| Compound | Functional | Remark | Density [g/cm³] |
|---|---|---|---|
| Ga0.57Ba0.28Al0.15O1.36 glass | ML-r²SCAN+rVV10 | a learned potential made the glass | 4.83 |
| Al0.81Lu0.19Ox glass | ML-r²SCAN+rVV10 | a learned potential made the glass | 4.55 |
| SiO2–Ga2O3 glass (71.8 mol% SiO2, 28.2 mol% Ga2O3) | ML-r²SCAN+rVV10 | a learned potential made the glass | 3.18 |
| Nb0.97Al0.03O2.47 glass | ML-r²SCAN+rVV10 | a learned potential made the glass | 4.09 |
| La0.63Ti0.28Zr0.09O1.69 glass | ML-r²SCAN+rVV10 | a learned potential made the glass | 5.67 |
| amorphous Al54Hf46 oxynitride with 22% N | ML-r²SCAN+rVV10 | a learned potential made the glass | 6.70 |
| La0.53Pb0.21Te0.16Ti0.1O1.53 glass | ML-r²SCAN+rVV10 | a learned potential made the glass | 6.34 |
| P0.41Se0.36Si0.17S0.06 glass | ML-r²SCAN+rVV10 | a learned potential made the glass | 3.07 |
| Ge0.46Zr0.32Si0.22Ox glass | ML-r²SCAN+rVV10 | a learned potential made the glass | 3.95 |
| amorphous Sb75Mg19Ba6 oxide | ML-r²SCAN+rVV10 | a learned potential made the glass | 5.47 |
| amorphous Al75N16B9 oxide | ML-r²SCAN+rVV10 | a learned potential made the glass | 3.24 |
| Ti0.49As0.29Ge0.22 glass | ML-r²SCAN+rVV10 | a learned potential made the glass | 5.40 |
| Cu0.76P0.18Cr0.06 glass | ML-DFT (r2SCAN) | a learned potential made the glass | 7.69 |
| La0.47Al0.35Zr0.18O1.59 glass | ML-r²SCAN+rVV10 | a learned potential made the glass | 5.24 |
| Te0.69As0.14Sb0.12Ge0.05 glass | ML-r²SCAN+rVV10 | a learned potential made the glass | 5.64 |
| Hf0.57S0.31Ge0.12 glass | ML-r²SCAN+rVV10 | a learned potential made the glass | 10.96 |